ML estimates for materials that may not exist.

Task: estimate the ML-r²SCAN+rVV10 with HSE06 band edges result for single-layer GaS contacted by MoSi2(110) (remark: this method failed a lab check).
Answer: n-type SBH 0.54 eV

Q: What does ML-r²SCAN+rVV10 with HSE06 band edges give for single-layer MoSe2 contacted by Cd(0001) (remark: this method failed a lab check)?
A: The n-type SBH is 0.38 eV.

Q: What does ML-r²SCAN+rVV10 with HSE06 band edges give for single-layer WSe2 contacted by MoSi2(110) (remark: this method failed a lab check)?
A: The n-type SBH is 0.58 eV.

Task: estimate the ML-r²SCAN+rVV10 with HSE06 band edges result for monolayer WSe2 on Ag(100) (remark: this method failed a lab check).
Answer: n-type SBH 0.59 eV

Q: What does ML-r²SCAN+rVV10 with HSE06 band edges give for single-layer WSe2 contacted by Cu3Au(111) (remark: this method failed a lab check)?
A: The n-type SBH is 0.73 eV.

Task: estimate the ML-r²SCAN+rVV10 with HSE06 band edges result for single-layer WSSe (Se side down) contacted by Co(0001) (remark: this method failed a lab check).
Answer: n-type SBH 0.87 eV

Task: estimate the ML-r²SCAN+rVV10 with HSE06 band edges result for single-layer PdS2 contacted by PdTe2 (remark: this method failed a lab check).
Answer: n-type SBH 0.73 eV

Q: What does ML-r²SCAN+rVV10 with HSE06 band edges give for single-layer BiOCl contacted by AuIn2(111) (remark: this method failed a lab check)?
A: The n-type SBH is -0.29 eV.

Q: What does ML-r²SCAN+rVV10 with HSE06 band edges give for single-layer ZrSe2 contacted by PdBi2 (remark: this method failed a lab check)?
A: The n-type SBH is 0.22 eV.

Q: What does ML-r²SCAN+rVV10 with HSE06 band edges give for single-layer MoTe2 contacted by IrTe2 (remark: this method failed a lab check)?
A: The n-type SBH is 0.87 eV.

Q: What does ML-r²SCAN+rVV10 with HSE06 band edges give for single-layer BiOI contacted by Cu3Au(111) (remark: this method failed a lab check)?
A: The n-type SBH is -0.45 eV.

Q: What does ML-r²SCAN+rVV10 with HSE06 band edges give for single-layer MoSSe (Se side down) contacted by Sn(100) (remark: this method failed a lab check)?
A: The n-type SBH is 0.84 eV.

Task: estimate the ML-r²SCAN+rVV10 with HSE06 band edges result for single-layer SnSe contacted by Cu(110) (remark: this method failed a lab check).
Answer: n-type SBH 0.56 eV

Q: What does ML-r²SCAN+rVV10 with HSE06 band edges give for single-layer MoSi2N4 contacted by V(110) (remark: this method failed a lab check)?
A: The n-type SBH is 0.06 eV.

Task: estimate the ML-r²SCAN+rVV10 with HSE06 band edges result for single-layer Sb2Te3 contacted by Cd(0001) (remark: this method failed a lab check).
Answer: n-type SBH -0.31 eV

Task: estimate the ML-r²SCAN+rVV10 with HSE06 band edges result for single-layer PtSe2 contacted by VN(100) (remark: this method failed a lab check).
Answer: n-type SBH 0.52 eV